Surrogate-model predictions for possibly hypothetical materials (not first-principles results)

Calculations on Te and La on each other's sites in RbLa3Tl2Te3Se3 (P-1) (charge: 0) with ML-r2SCAN+rVV10 yield an energy cost of swapping two nearby atoms of 4.4 eV.

Calculations on Ir and Ca on each other's sites in CaIr2 (Fd-3m) (charge: 0) with ML-r²SCAN yield an energy cost of swapping two nearby atoms of 3.6 eV.